Estimates for ideal, clean interfaces

Crystal  Theory  Work of separation [J/m²]
Al(100) [Fm-3m]/WC(11-20) [P-6m2]  surrogate r2SCAN+rVV10  3.78
NdSe2(100) [P21/c]/PrOCl(001) [P4/nmm]  surrogate r2SCAN+rVV10  0.8